Estimated by a model fitted to DFT

Formula; Space group; Case; Method; Remark; Result
baddeleyite (ZrO2); -; Ga_Zr-Fe_i complex; ML-predicted HSE06; shallow levels aren't counted; ε(-1/-2) referenced to the valence band edge 5.06 eV
hexagonal La2O3; P-3m1; substitutional rhenium on the lanthanum sublattice next to substitutional scandium on the lanthanum sublattice; estimated HSE06; -; complex binding energy, Re_La(-1) + Sc_La(0) → Re_La–Sc_La(-1) 0.23 eV
α-Al2O3; -; one I atom in place of a host O atom paired with F at a site normally held by O at nearest-neighbour distance; ML-estimated HSE06; shallow levels aren't counted; +3/+2 charge-state transition energy above the VBM 0.38 eV
HfSiO4; -; interstitially diffusing Mo in the +1 charge state, zircon-type; ML-HSE06; -; kinetic barrier to long-range diffusion 0.94 eV